Learned estimates of DFT results:

1. SrCaMgSbAs (space group Cmc21, #36): ML-r²SCAN+rVV10 vibrational free energy (298 K) -32 meV/atom